Formula & Symmetry & Theory & Free-carrier plasma frequency [eV] \\
\hline
orthorhombic Al$_{2}$ZnMgBa & Imm2 & ML-r2SCAN meta-GGA & 4.5 \\
hexagonal Co$_{12}$ZrHfP$_{7}$ & P$\bar{6}$ & ML-r2SCAN meta-GGA & 1.3 \\
cubic Ni$_{6}$Sr$_{12}$Si & Pm$\bar{3}$m & ML-r2SCAN meta-GGA & 1.8 \\
cubic ZnAgPdNi & F$\bar{4}$3m & ML-r2SCAN meta-GGA & 5.4 \\
orthorhombic Al$_{3}$Au$_{5}$Sr$_{2}$ & Ibam & ML-r2SCAN meta-GGA & 3.8 \\
tetragonal SrFIrAs$_{2}$ & I$\bar{4}$m2 & ML-r2SCAN meta-GGA & 3.2 \\
tetragonal Al$_{2}$Ni$_{2}$Sc & P4/nmm & ML-r2SCAN meta-GGA & 4.6 \\
tetragonal ZnVY$_{2}$N & P4/mmm & ML-r2SCAN meta-GGA & 2.3 \\
monoclinic ZnCu$_{2}$Ni$_{2}$ & C2/m & ML-r2SCAN meta-GGA & 5.7 \\
Ba2PtMg6Ga & R-3m & ML-r2SCAN meta-GGA & 2.6 \\
triclinic AlMo$_{2}$Ge$_{3}$ & P1 & ML-r2SCAN meta-GGA & 2.1 \\
tetragonal AlMoC$_{6}$ & P4/mmm & ML-r2SCAN meta-GGA & 4.1 \\